These calculated values have been blurred a little, so none is exact

At the approximate HSE06 level, a C atom occupying an O site next to Zr substituting for Ga in β-Ga2O3 (C2/m) shows a binding energy for E_F pinned at the conduction band's bottom of 0.84 eV.
At the approximate HSE06 level, C on O's site next to Lu on Hf's site in monoclinic HfO2 (P21/c) shows a pair binding energy (C_O(+1) + Lu_Hf(-1) → C_O–Lu_Hf(0)) of 0.61 eV.
At the approximate HSE06 level, interstitial H next to interstitial H in anatase (TiO2) shows a binding energy (positive if they attract) (Fermi level at the host's own trapped hole's level) of -0.09 eV.
At the approximate HSE06 level, the Na_Sr-H_i complex in tetragonal SrTiO3 (I4/mcm) (remark: sensitive to the host's soft mode; the perfect host can distort, which the reference lacks) shows a pair binding energy (Na_Sr(-1) + H_i(+1) → Na_Sr–H_i(0)) of 0.13 eV.